Q: What does ML-r²SCAN+rVV10 give for a neutral rubidium vacancy in RbSc5Te8 (C2/m) (rubidium-rich environment)?
A: The formation energy is 2.39 eV.

Task: estimate the ML-DFT (r2SCAN) result for LiSmMo2O8 (I-4) (remark: 4f levels left out).
Answer: estimated Eg 3.64 eV